Estimates, from a fitted model

For each compound: ML-estimated total thermal conductivity [W/(m K)]; ML-estimated heat of formation [eV/atom]; ML-estimated Hill shear modulus [GPa]
Ca3MgPtO6 = 2.52 -2.60 69
Mg2Ge0.88Si0.12 = 4.12 -0.34 46.5
TlFe5O8 = 4.59 -1.60 52
RbAsS2 = 1.19 -0.74 7.4
Co1.18Al1.82O4 = 8.1 -2.76 97
Cu3NbTe3.45Se0.55 = 2.23 -0.37 23.1
ZnPbO3 = 4.03 -1.27 44.0
AgZnAs = 1.57 -0.13 29.1
Mo2Cd3Se5S2 = 1.41 -0.61 19.2
V4H2C3O8F9 = 2.75 -2.21 23.3
Ca0.4Sr0.6F2 = 3.95 -4.23 36.3
Tl3As0.95P0.05Se3 = 0.330 -0.31 5.3
CuCo0.3Sn1.7S4 = 1.15 -0.50 27.9
CeFe4Pd12 = 20.7 -0.29 58
MgGeAs2 = 8.4 -0.34 27.4
Cu2O6PrSb = 2.69 -1.91 57